Estimates for ideal, clean interfaces

At the ML-estimated r2SCAN+rVV10 level, a zircon-type CaCrO4 (100)/hexagonal MoTe2 (0001) stack shows a work of separation of 0.4 J/m².
According to ML-estimated r2SCAN+rVV10, a CrB-type TaB (010)/tetragonal Y2Ge2O7 (001) stack (remark: this method failed a lab check: work of separation) has a work of separation of 2.7 J/m².
At the ML-estimated r2SCAN+rVV10 level, a cubic Li2Se (111)/cubic CaSe (100) stack shows a work of separation of 0.4 J/m².
According to ML-estimated r2SCAN+rVV10, a fcc Ag (110)/monoclinic TaAs2 (20-1) stack has a work of separation of 1.8 J/m².
At the ML-estimated r2SCAN+rVV10 level, P4/mbm V3B2(110) on Fm-3m Ni(100) shows a work of separation of 5.7 J/m².
At the ML-estimated r2SCAN+rVV10 level, a L21 Co2FeAl (110)/trigonal Ta2C (01-11) stack shows a work of separation of 3.9 J/m².
According to ML-estimated r2SCAN+rVV10, a trigonal Ta2C (01-11)/cubic LaMg (110) stack has a work of separation of 2.6 J/m².
At the ML-estimated r2SCAN+rVV10 level, an orthorhombic Zr3AlN (001)/cubic YB6 (111) stack shows a work of separation of 2.5 J/m².
According to ML-estimated r2SCAN+rVV10, a WC-type MoP (0001)/monoclinic TaTe2 (20-1) stack has a work of separation of 2.2 J/m².
At the ML-estimated r2SCAN+rVV10 level, a monoclinic CuAl (11-2)/hexagonal NaO (10-10) stack (remark: this method failed a lab check: work of separation) shows a work of separation of 1.6 J/m².
According to ML-estimated r2SCAN+rVV10, a cubic FeRh (100)/InSe (0001) (P-6m2) stack (remark: this method failed a lab check: work of separation) has a work of separation of 1.9 J/m².
At the ML-estimated r2SCAN+rVV10 level, an orthorhombic Ti6Ge5 (010)/cubic KCl (110) stack (remark: this method failed a lab check: work of separation) shows a work of separation of 0.6 J/m².